Estimates for ideal, clean interfaces

With ML-r²SCAN+rVV10, we obtain for fcc Pt(110) on monoclinic GaTe(20-1) (remark: this method failed a lab check: work of separation) a work of separation of 1.38 J/m^2.
Calculations on body-centered tetragonal In(001) on bcc Nb(111) with ML-r²SCAN+rVV10 yield a work of separation of 2.88 J/m^2.
With ML-r²SCAN+rVV10, we obtain for tetragonal W5Si3(100) on rhombohedral Ga2O3(10-11) (remark: this method failed a lab check: work of separation) a work of separation of 2.35 J/m^2.
With ML-r²SCAN+rVV10, we obtain for hexagonal InN(10-10) on cubic BaSnO3(100) a work of separation of 1.69 J/m^2.
Calculations on I4/mcm Zr2Ni(101) on Cmcm FeAl6(100) with ML-r²SCAN+rVV10 yield a work of separation of 3.75 J/m^2.
Calculations on the Mg(0001)/BeAl2O4(100) interface with ML-r²SCAN+rVV10 (remark: this method failed a lab check: a work of adhesion's change between two substrates) yield a work of separation of 1.65 J/m^2.
Calculations on bcc Ta(110) on cubic V3Sb(111) with ML-r²SCAN+rVV10 yield a work of separation of 4.24 J/m^2.
Calculations on Fm-3m Ir(111) on Fd-3m NdPt2(110) with ML-r²SCAN+rVV10 yield a work of separation of 3.8 J/m^2.
Calculations on fcc Pt(111) on trigonal La2O2Se(0001) with ML-r²SCAN+rVV10 (remark: this method failed a lab check: work of separation) yield a work of separation of 1.44 J/m^2.
Calculations on the Pb(001)/Sr-terminated SrHfO3(010) interface with ML-r²SCAN+rVV10 (remark: this method failed a lab check: a work of adhesion's change between two substrates) yield a work of separation of 0.6 J/m^2.
With ML-r²SCAN+rVV10, we obtain for rhombohedral Sb2Te2Se(0001) on cubic InP(111)A a work of separation of 0.32 J/m^2.
Calculations on hexagonal Zr5Ge3(10-10) on orthorhombic Ca3AsN(100) with ML-r²SCAN+rVV10 (remark: this method failed a lab check: work of separation) yield a work of separation of 1.58 J/m^2.
Calculations on P-3m1 Mg3Nb6O11(0001) on Fm-3m Na2O(110) with ML-r²SCAN+rVV10 yield a work of separation of 1.66 J/m^2.
Calculations on the Sc(0001)/SnO(001) interface with ML-r²SCAN+rVV10 (remark: this method failed a lab check: a work of adhesion's change between two substrates) yield a work of separation of 1.25 J/m^2.
Calculations on β-WP2(010) on orthorhombic NbB(010) with ML-r²SCAN+rVV10 yield a work of separation of 3.77 J/m^2.
Calculations on orthorhombic KCuO2(010) on tetragonal BaS3(100) with ML-r²SCAN+rVV10 yield a work of separation of 0.22 J/m^2.
Calculations on P63/mmc Co(10-10) on Immm K2PtS2(011) with ML-r²SCAN+rVV10 (remark: this method failed a lab check: work of separation) yield a work of separation of 0.94 J/m^2.
With ML-r²SCAN+rVV10, we obtain for cubic BaNbO3(100) on cubic ZrRh3(111) a work of separation of 2.74 J/m^2.
Calculations on cubic HfRu(111) on hexagonal TaSi2(10-10) with ML-r²SCAN+rVV10 yield a work of separation of 4.75 J/m^2.
Calculations on Chevrel-phase Mo3Te4(10-11) on orthorhombic Ta5B6(010) with ML-r²SCAN+rVV10 yield a work of separation of 1.49 J/m^2.
With ML-r²SCAN+rVV10, we obtain for ZrSi2-type HfGe2(001) on tetragonal TaMoN(001) a work of separation of 1.58 J/m^2.
Calculations on the Ag(001)/PtSi(111) interface with ML-r²SCAN+rVV10 (remark: this method has passed no lab check, and failed one on pairs that react) yield a work of separation of 2.1 J/m^2.
With ML-r²SCAN+rVV10, we obtain for the TiAl(101)/MoN-terminated MoN(11−20) interface (remark: this method has passed no lab check, and failed one on pairs that react) a work of separation of 4.23 J/m^2.
With ML-r²SCAN+rVV10, we obtain for P42/mnm IrO2(110) on Pca21 PtGeSe(100) (remark: this method failed a lab check: work of separation) a work of separation of 2.26 J/m^2.
Calculations on orthorhombic W2C(101) on cubic Mo3Si(111) with ML-r²SCAN+rVV10 yield a work of separation of 5.3 J/m^2.
Calculations on hexagonal TiSe(10-10) on cubic FeCo(110) with ML-r²SCAN+rVV10 yield a work of separation of 2.7 J/m^2.
Calculations on rock-salt PaN(111) on trigonal Ag2F(01-11) with ML-r²SCAN+rVV10 yield a work of separation of 3.61 J/m^2.
Calculations on B2 ErMg(111) on hexagonal YCu5(11-21) with ML-r²SCAN+rVV10 yield a work of separation of 2.75 J/m^2.
With ML-r²SCAN+rVV10, we obtain for rhombohedral SrSn2As2(0001) on trigonal TiTe2(0001) a work of separation of 0.37 J/m^2.
Calculations on CrB-type TaB(010) on cubic LaSn3(100) with ML-r²SCAN+rVV10 yield a work of separation of 3.46 J/m^2.
Calculations on cubic BaSnO3(110) on skutterudite IrAs3(110) with ML-r²SCAN+rVV10 yield a work of separation of 1.72 J/m^2.
Calculations on orthorhombic YSi(001) on orthorhombic SrHfO3(010) with ML-r²SCAN+rVV10 (remark: this method failed a lab check: work of separation) yield a work of separation of 1.63 J/m^2.